A fitted model's guesses for known or invented materials:

compound; symmetry; case; theory; remark; transition level below conduction band (+1/0) [eV]
Fe3O4Br; P213, #198; O-site vacancy (VO); ML-HSE06; further charges may be stable; 1.28
K2LiInAs2; Cmce, #64; Sn atom occupying an In lattice site (SnIn); ML-r2SCAN+rVV10 with HSE06 band edges; further charges may be stable; 0.05
BaLiP; P63/mmc, #194; O atom occupying a P lattice site (OP); ML-r2SCAN+rVV10 with HSE06 band edges; further charges may be stable; 0.16
Li6TeS2; P-421m; I on Te's site; ML-r2SCAN with HSE06 band edges; further charges may be stable; 0.20
K2Nb4O11; R-3c, #167; W atom occupying a Nb lattice site (WNb); ML-DD-RSH-CAM; further charges may be stable; 0.71
Ba7Ge(BO3)6; R-3, #148; B-site vacancy (VB); ML-HSE06; further charges may be stable; 4.35
TiZrO4; I41md, #109; Ta atom occupying a Zr lattice site (TaZr); ML-r2SCAN with HSE06 band edges; further charges may be stable; 0.63
As2Se3; R-3m, #166; I atom occupying a Se lattice site (ISe); ML-r2SCAN+rVV10 with HSE06 band edges; further charges may be stable; 0.00
Ba3Ca2Si2N6; C2/c, #15; S atom occupying a N lattice site (SN); ML-r2SCAN with HSE06 band edges; further charges may be stable; 0.13
GaAl2N3; I-4m2, #119; Si atom occupying a Ga lattice site (SiGa); ML-r2SCAN with HSE06 band edges; further charges may be stable; 0.01
NbS3; P-1, #2; P atom occupying a S lattice site (PS); ML-DD-RSH-CAM; further charges may be stable; 0.63
Ba2GaGeN; P21/m, #11; La atom occupying a Ba lattice site (LaBa); ML-HSE06; further charges may be stable; 0.00